Machine-learning estimates, not calculations

With estimated r²SCAN+rVV10, we obtain for the Nb4AlC3(0001) (P63/mmc)/LuRh2(111) (Fd-3m) interface a work of separation (WoS) of 5.29 J m-2. Calculations on the CrB(111) (Cmcm)/BaNb4O6(100) (P4/mmm) interface with estimated r²SCAN+rVV10 yield a work of separation (WoS) of 3.45 J m-2. Calculations on the Zn2SnO4(001) (Imma) [spinel (100)]/SrS2(001) (I4/mcm) interface with estimated r²SCAN+rVV10 yield a work of separation (WoS) of 1.11 J m-2. With estimated r²SCAN+rVV10, we obtain for a CuPd(110)/FeB-type TiB(101) stack (remark: this method has passed no lab check, and failed one on pairs that react) an interfacial cleavage energy of 3.66 J m-2.